# Output of a DFT surrogate for possibly hypothetical materials

formula	method	remark	rigid work of separation [J/m^2]
Pd3Hf gate electrode on a-HfO2	ML-r2SCAN meta-GGA	a learned potential made the glass	1.9
ScTi on amorphous HfO2	ML-r2SCAN meta-GGA	a learned potential made the glass	4.3